| Crystal | Symmetry | Method | Result |
|---|---|---|---|
| rhombohedral Ir8Y3Hf | R3m | ML-r2SCAN | plasma frequency 2.79 eV |
| orthorhombic Pt5AlHf2Sr2 | Ibam | ML-r2SCAN | plasma frequency 2.89 eV |
| orthorhombic CuNiTi4La2 | Amm2 | ML-r2SCAN | plasma frequency 2.26 eV |
| CaAgSb2 | P4/nmm | ML-r2SCAN | plasma frequency 4.54 eV |
| cubic AuSrBa3 | Pm-3m | ML-r2SCAN | plasma frequency 2.32 eV |
| Ta7AlGaPC3 | R3 | ML-r2SCAN | plasma frequency 2.79 eV |
| orthorhombic Au2Pd2La3Ge4 | Immm | ML-r2SCAN | plasma frequency 3.24 eV |
| monoclinic IrTl2K2O6 | C2/m | ML-r2SCAN | plasma energy in r2SCAN 1.18 eV |
| TiFeCr | Imma | ML-r2SCAN | plasma frequency 3.52 eV |
| orthorhombic Y5AsTe4 | Fmmm | ML-r2SCAN+rVV10 | plasma frequency 3.70 eV |
| Zr2Sn3Si | Pmma | ML-r2SCAN | plasma frequency 3.27 eV |
| trigonal Cu24Zn10Al6Ti23 | P-3 | ML-r2SCAN | plasma frequency 1.66 eV |